# Learned estimates of DFT results for materials that may not exist (not calculations)

According to ML-r²SCAN, MoScZr$_2$ in P4/mmm, tetragonal has a C$_{13}$ of 70 GPa.

At the ML-r2SCAN+rVV10 level, C$_4$H$_9$NO$_4$S in Pc, monoclinic shows a C$_{13}$ of 15 GPa.

According to ML-r²SCAN, Ni$_2$RuTi$_3$ in P4/mmm, tetragonal has a C$_{13}$ of 145 GPa.

At the ML-r2SCAN+rVV10 level, Cl$_7$Ga$_2$In in Pna2$_1$, orthorhombic shows a C$_{13}$ of 8 GPa.

At the ML-r2SCAN+U level, BaNb$_{13}$O$_{18}$ in P-1, triclinic shows a C$_{13}$ of 121 GPa.

According to ML-r²SCAN, B$_4$HfTi in P6/mmm, hexagonal has a C$_{13}$ of 115 GPa.

At the ML-r²SCAN level, Al$_3$OsU$_2$ in P6$_3$/mmc, hexagonal shows a C$_{13}$ of 77 GPa.

At the ML-r²SCAN level, BaAuSn2Ge in I4mm shows a C$_{13}$ of 40 GPa.